Surrogate-model predictions for real and hypothetical materials (not first-principles results):

Cd3BeSe4 in P-43m, Ti substitutional on Be by ML-r2SCAN+rVV10 with HSE06 band edges (remark: further charges may be stable) → transition level ε(+/0) measured from the VBM 1.7 eV